Estimates, from a fitted model

compound | ML-estimated band gap [eV]
TmYO3 = 5.88
LiMgN0.9Br0.1 = 3.26
Li3Au0.9Nd0.1O3 = 2.54
Ag3LiPS4 = 2.51
CsBr2.62PbCl0.38 = 2.42
Cs2Si3(SbSe5)2 = 1.97
Rb2GaInTe4 = 1.68
Mn0.74Ni1.26P2S6 = 1.70